These notes report only estimates from a machine-learned model of what the named methods would give, not calculations or measurements. Some random noise has been added.

What does estimated r2SCAN+rVV10 give for the relaxed separation work of molybdenum disilicide-type WSi2(001) coated with NiAl(110), with 0.43 ML of S at the boundary (remark: this method has passed no lab check, and failed one on pairs that react)? 1.10 J/m2.
In this work, the work of separation for In(101) on baddeleyite-type ZrO2(111) with Al at 0.81 monolayer coverage between them (remark: not checked against measurements) at the estimated r2SCAN level is 0.9 J/m2.
Note that the estimated r2SCAN impurity-modified work of separation for an interface holding O at 12.8 atoms per nm² between Bi(0001) and W-ended WC(0001) (tungsten carbide structure) (remark: not checked against measurements) is about 0.1 J/m².
For Y(0001)/tetragonal zirconia-type ZrO2(001) with C at an areal density of 10.6 nm^-2 between film and substrate (remark: not checked against measurements), we find the estimated r2SCAN relaxed work of separation (impurity left on the energetically preferred surface) to be 1.0 J/m2.
The relaxed interfacial work of separation that estimated r2SCAN assigns to Hf-ended SrHfO3(010) (orthorhombic perovskite structure) coated with TiAl(101), with C at a dose of 6.5e14 cm^-2 at the boundary (remark: not checked against measurements) is about 1.13 J/m².
Question: For the Ag(111)-on-B-ended TaB2(0001) (aluminium diboride structure) interface carrying 3.5 atoms/nm² of Ti (remark: this method has passed no lab check, and failed one on pairs that react), what is the relaxed work of separation in estimated r2SCAN+rVV10? Answer: about 2.7 J/m2.
The relaxed work of separation (impurity left on the energetically preferred surface) for NiAl(110) in contact with rock salt-type TiC(110) across an interface containing 11.4 atoms of Al per square nanometre (remark: this method has passed no lab check, and failed one on pairs that react), according to estimated r2SCAN+rVV10, is about 2.8 J/m².
The separation energy per unit area (after relaxation, impurity kept on the side that minimizes the energy) obtained with estimated r2SCAN for the interface between Na(110) and B-ended aluminium diboride-type ZrB2(0001) containing 6.4e14 atoms/cm² of Si (remark: not checked against measurements) is 1.5 J/m2.
System: an overlayer of Rh(001) on tetragonal zirconia-type HfO2(101) with S at 0.60 monolayer coverage at the buried interface (remark: this method failed a lab check: a work of adhesion's change between two substrates); functional: estimated r2SCAN+rVV10; work of separation after relaxation: about 0.5 J/m2.
In estimated r2SCAN, the relaxed adhesion energy (work per area to split the interface, minimized over which surface keeps the impurity) associated with Os(0001) on C54-type TiSi2(010) with Mn at 4.9 atoms per nm² between them (remark: not checked against measurements) is 4.54 J/m².
What does estimated r2SCAN+rVV10 give for the relaxed adhesion energy (work per area to split the interface, minimized over which surface keeps the impurity) of Cd(0001) in contact with β-YF3-type YF3(010) across an interface containing H at an areal density of 7.2 nm^-2 (remark: this method failed a lab check: a work of adhesion's change between two substrates)? 0.3 J/m2.
Estimated r2SCAN puts the interfacial work of separation (both surfaces relaxed, impurity retained by the one that binds it more strongly) for the Ag(001)/rutile-type IrO2(100) interface after the addition of a sheet density of 2.4e14 C atoms per cm² (remark: not checked against measurements) at 0.80 J/m².
What does estimated r2SCAN+rVV10 give for the relaxed work of separation (cost per unit area of detaching the film, with the impurity on the more favourable face) of the Cu(111)/rock salt-type ZrN(110) interface with O at a dose of 6.8e14 cm^-2 (remark: this method has passed no lab check, and failed one on pairs that react)? 0.8 J/m2.
Note on an overlayer of Mg(0001) on anti-rutile-type Ti2N(111) with Zr at 10.9 atoms per nm² at the buried interface (remark: this method has passed no lab check, and failed one on pairs that react): relaxed work of separation (cost per unit area of detaching the film, with the impurity on the more favourable face) with estimated r2SCAN+rVV10 is 2.07 J/m².
